Rough figures, taken from calculations and perturbed at random

[approximate HSE06] InGaZnO4 [P2/m], Li_Zn-F_i complex, an ordered alloy (remark: Li_Zn–F_i(0) can rearrange into a lower defect; Li_Zn–F_i can rearrange into a lower defect; F_i can rearrange into a lower defect): charge-neutral pair binding energy = 0.92 eV
[approximate HSE06] wurtzite GaN [P63mc], Li at a site normally held by Ga as a nearest neighbour of a single B atom replacing Ga: complex binding energy, B_Ga(0) + Li_Ga(-1) → B_Ga–Li_Ga(-1) = 0.46 eV
[approximate HSE06] molybdenite (MoS2) [P63/mmc], complex of one N atom in place of a host S atom and a vacancy left by a missing Mo atom at nearest-neighbour separation (remark: the host may rearrange around N_S–v_Mo(-2); N_S–v_Mo can rearrange into a lower defect): pair binding energy (N_S(-1) + v_Mo(-1) → N_S–v_Mo(-2)) = 0.04 eV
[approximate HSE06] diamond-cubic Ge [Fd-3m], Si substituting for Ge next to substitutional Bi on the Ge site: neutral-state association energy = -0.41 eV